These calculated values have been blurred a little, so none is exact

| compound | symmetry | system | method | binding energy Eb for EF = Ev + Eg/2 (energy cost of separating the pair) [eV] |
|---|---|---|---|---|
| ZrHfO4 | Pc | Sr–Ta defect pair (Sr_Hf–Ta_Hf), an ordered alloy | approximate HSE06 | 0.03 |